Learned estimates of DFT results (not calculations)

ML-HSE06+SOC run on interface of AlxGa1−xSb (x = 0.875) with InAs1−xPx (x = 0.0625), (001) orientation, at the in-plane lattice constant of InP0.5625Sb0.4375 (remark: this method failed a lab check) finished: valence band lineup (Al0.875Ga0.125Sb measured from InAs0.9375P0.0625) = 0.18 eV
ML-HSE06+SOC run on interface of germanium with In0.8125Ga0.1875As0.5P0.5, (001) orientation, at the in-plane lattice constant of InP (remark: this method failed a lab check) finished: valence band lineup (Ge measured from In0.8125Ga0.1875As0.5P0.5) = 0.80 eV
ML-HSE06+SOC run on In0.25Ga0.75P/Al0.6875Ga0.3125P on In0.125Al0.875As(001) (remark: this method failed a lab check) finished: valence band lineup (In0.25Ga0.75P measured from Al0.6875Ga0.3125P) = 0.29 eV
ML-HSE06+SOC run on interface of InxGa1−xP (x = 0.75) with AlAs1−xSbx (x = 0.5625), (001) orientation, at the in-plane lattice constant of InP (remark: this method failed a lab check) finished: valence band lineup (In0.75Ga0.25P measured from AlAs0.4375Sb0.5625) = -0.41 eV
ML-HSE06+SOC run on interface of InxAl1−xN (x = 0.375) with AlxGa1−xN (x = 0.0625), (0001) orientation, at the in-plane lattice constant of GaN (remark: this method failed a lab check) finished: valence band lineup (In0.375Al0.625N measured from Al0.0625Ga0.9375N) = 0.13 eV
ML-HSE06+SOC run on interface of Zn0.875Mg0.125S0.4375Se0.3125Te0.25 with AlxGa1−xAs (x = 0.9375), (001) orientation, at the in-plane lattice constant of Al0.9375Ga0.0625As (remark: this method failed a lab check) finished: valence band lineup (Zn0.875Mg0.125S0.4375Se0.3125Te0.25 measured from Al0.9375Ga0.0625As) = -0.30 eV
ML-HSE06+SOC run on interface of MgS0.375Se0.3125Te0.3125 with In0.0625Al0.625Ga0.3125As0.6875Sb0.3125, (001) orientation, at the in-plane lattice constant of InP (remark: this method failed a lab check) finished: valence band lineup (MgS0.375Se0.3125Te0.3125 measured from In0.0625Al0.625Ga0.3125As0.6875Sb0.3125) = -1.25 eV
ML-HSE06+SOC run on interface of GaAs1−xSbx (x = 0.9375) with AlAs1−xSbx (x = 0.625), (110) orientation, at the in-plane lattice constant of In0.875Al0.125As (remark: this method failed a lab check) finished: valence band lineup (GaAs0.0625Sb0.9375 measured from AlAs0.375Sb0.625) = 0.67 eV
ML-HSE06+SOC run on interface of MgS1−xTex (x = 0.125) with Zn0.3125Cd0.5625Mg0.125S, (001) orientation, at the in-plane lattice constant of GaAs (remark: this method failed a lab check) finished: valence band lineup (MgS0.875Te0.125 measured from Zn0.3125Cd0.5625Mg0.125S) = 0.21 eV
ML-HSE06+SOC run on interface of ZnxCd1−xSe (x = 0.1875) with gallium antimonide, (001) orientation, at the in-plane lattice constant of GaSb (remark: this method failed a lab check) finished: valence band lineup (Zn0.1875Cd0.8125Se measured from GaSb) = -1.39 eV
ML-HSE06+SOC run on interface of Al0.125Ga0.875As0.4375Sb0.5625 with In0.6875Ga0.3125As0.5P0.5, (001) orientation, at the in-plane lattice constant of GaSb (remark: this method failed a lab check) finished: valence band lineup (Al0.125Ga0.875As0.4375Sb0.5625 measured from In0.6875Ga0.3125As0.5P0.5) = 0.40 eV
ML-HSE06+SOC run on interface of InxGa1−xAs (x = 0.125) with GaAs1−xPx (x = 0.9375), (001) orientation, at the in-plane lattice constant of GaAs (remark: this method failed a lab check) finished: valence band lineup (In0.125Ga0.875As measured from GaAs0.0625P0.9375) = 0.31 eV